Surrogate-model predictions

- L21 Co2MnAl(100)/cubic Rb2S(110) stack: ML-predicted r2SCAN+rVV10 (remark: this method failed a lab check: work of separation) interface separation energy 0.91 J m-2
- P63/mmc ZrNi3(0001) on Fm-3m Pt(111): ML-predicted r2SCAN+rVV10 interface separation energy 4.56 J m-2